Q: What does ML-r2SCAN give for one rhenium and one bismuth atom with their lattice sites swapped in Re3Bi2O12 (Aea2, no. 41) (charge: 0)?
A: The ΔE for site exchange of a nearby atom pair is 3.86 eV.

Task: estimate the ML-r2SCAN result for one indium and one aluminum atom with their lattice sites swapped in AlInS3 (P61, no. 169) (charge: 0).
Answer: ΔE for site exchange of a nearby atom pair 0.69 eV

Q: What does ML-r2SCAN give for Pd and In on each other's sites in LaPdIn (P-62m) (charge: 0)?
A: The ΔE for site exchange of a nearby atom pair is 0.99 eV.

Q: What does ML-r2SCAN give for one phosphorus and one calcium atom with their lattice sites swapped in Ca4Sn7P7Pd24 (P-3, no. 147) (charge: 0)?
A: The ΔE for site exchange of a nearby atom pair is 2.49 eV.

Task: estimate the ML-r2SCAN result for one silicon and one ruthenium atom with their lattice sites swapped in RuCaSi2 (Pnma, no. 62) (charge: 0).
Answer: ΔE for site exchange of a nearby atom pair 2.28 eV

Task: estimate the ML-r2SCAN result for one tin and one iron atom with their lattice sites swapped in SnNiFe (F-43m, no. 216) (charge: 0).
Answer: ΔE for site exchange of a nearby atom pair 1.24 eV

Task: estimate the ML-r2SCAN result for N and O on each other's sites in NbON (C2/m) (charge: 0).
Answer: ΔE for site exchange of a nearby atom pair 0.44 eV

Q: What does ML-r2SCAN give for one manganese and one hafnium atom with their lattice sites swapped in Mn3Hf2Si (Cmcm, no. 63) (charge: 0)?
A: The ΔE for site exchange of a nearby atom pair is 1.72 eV.